ML-r2SCAN+rVV10 gives Ti(0001) on Mo2C(101) (ζ-Fe2N structure) (remark: this method failed a lab check) an interfacial cleavage energy of 5.29 J m-2.

ML-r2SCAN+rVV10 gives Ga(010) on a Ti-terminated Ti$_{2}$GaC(0001) substrate (remark: this method failed a lab check) an interfacial cleavage energy of 3.73 J m-2.

ML-r2SCAN+rVV10 predicts that W(110) on a LiTaO$_{3}$(11−20) substrate (remark: this method failed a lab check) has an interfacial cleavage energy of 2.21 J m-2.

ML-r2SCAN+rVV10 predicts that Zr(0001) on a ZrC(110) substrate (remark: this method failed a lab check) has an interfacial cleavage energy of 4.72 J m-2.

ML-r2SCAN+rVV10 gives Cr(110) on a TiSi(001) substrate (remark: this method failed a lab check) an interfacial cleavage energy of 3.57 J m-2.

ML-r2SCAN+rVV10 predicts that Au(111) on a LaGaO$_{3}$(100) substrate (remark: this method failed a lab check) has an interfacial cleavage energy of 0.84 J m-2.

ML-r2SCAN+rVV10 predicts that Fe(110) on a RuO$_{2}$(101) substrate (remark: this method failed a lab check) has an interfacial cleavage energy of 3.64 J m-2.

ML-r2SCAN+rVV10 gives Ir(111) on a Na$_{2}$O(111) substrate (remark: this method failed a lab check) an interfacial cleavage energy of 0.74 J m-2.

ML-r2SCAN+rVV10 gives Ni(001) on a LaOBr(001) substrate (remark: this method failed a lab check) an interfacial cleavage energy of 0.66 J m-2.

ML-r2SCAN+rVV10 gives V(110) on AlF3(01−12) (rhombohedral trifluoride structure) (remark: this method failed a lab check) an interfacial cleavage energy of 1.10 J m-2.

ML-r2SCAN+rVV10 predicts that K(110) on ZrC(001) (rock salt structure) (remark: this method failed a lab check) has an interfacial cleavage energy of 0.60 J m-2.

ML-r2SCAN+rVV10 gives CuPd(110) on a Ta$_{2}$O$_{5}$(110) substrate (remark: this method failed a lab check) an interfacial cleavage energy of 1.19 J m-2.

ML-r2SCAN+rVV10 gives Nb(110) on a BaO-terminated BaTiO$_{3}$(001) substrate (remark: this method failed a lab check) an interfacial cleavage energy of 1.03 J m-2.

ML-r2SCAN+rVV10 predicts that CuAu(101) on Si3N4(10−10) (β-silicon nitride structure) (remark: this method failed a lab check) has an interfacial cleavage energy of 1.68 J m-2.

ML-r2SCAN+rVV10 predicts that Nb(110) on Ni2B(101) (CuAl2 structure) (remark: this method failed a lab check) has an interfacial cleavage energy of 4.87 J m-2.

ML-r2SCAN+rVV10 predicts that Pt(001) on a WB(112) substrate (remark: this method failed a lab check) has an interfacial cleavage energy of 4.66 J m-2.